According to ML-r2SCAN+rVV10, In32SiBi30Te (P-43m, cubic) has an estimated band gap of 0.00 eV.